Estimates for ideal, clean interfaces

Formula & Theory & Remark & Work of separation [J/m²] \\
\hline
MgB₉N(0001) [R3̄m] covered by CaSnO₃(0001) [R3̄] & ML-r2SCAN+rVV10 & - & 0.9 \\
BN(0001) [P6₃/mmc] covered by Ni₃Si(110) [Pm3̄m] & ML-r2SCAN+rVV10 & this method failed a lab check: work of separation & 1.1 \\
Si(111) [Fd3̄m] covered by Rh(110) [Fm3̄m] & ML-r2SCAN+rVV10 & this method failed a lab check: work of separation & 5.1 \\
Fe(110) [Im3̄m] covered by Hf₃Si₂(110) [P4/mbm] & ML-r2SCAN+rVV10 & - & 4.3 \\
TaS₂(0001) [P6₃/mmc] covered by Zr(101̄1) [P6₃/mmc] & ML-r2SCAN+rVV10 & - & 4 \\
FeAs₂(010) [Pnnm] covered by HfH₂(101) [I4/mmm] & ML-r2SCAN+rVV10 & this method failed a lab check: work of separation & 2 \\
Ti₈C₅(011̄2) [R3̄m] covered by LaPd₃(100) [Pm3̄m] & ML-r2SCAN+rVV10 & - & 3.9 \\
Pt₃Sn(111) bonded to B-terminated AlB₂(0001) (aluminium diboride type) & ML-r2SCAN+rVV10 & this method has passed no lab check, and failed one on pairs that react & 2.3 \\
BaSe₃(100) [P4̄2₁m] covered by Fe(110) [Im3̄m] & ML-r2SCAN+rVV10 & this method failed a lab check: work of separation & 2.3 \\
BaAgSb(0001) [P6₃/mmc] covered by FeNi₃(111) [Pm3̄m] & ML-r2SCAN+rVV10 & this method failed a lab check: work of separation & 0.9 \\
TiAl(101) on RuSi(110) (caesium chloride structure) & ML-r2SCAN+rVV10 & this method has passed no lab check, and failed one on pairs that react & 3.7 \\
P63/mmc RhTe(10-10) on Fm-3m K2Te(111) & ML-r2SCAN+rVV10 & this method failed a lab check: work of separation & 0.3 \\